crystal  space group  case  method  surface energy [J/m^2]
NdO2H  Pnma, No. 62  (100) surface plane  ML-DFT (r2SCAN)  0.70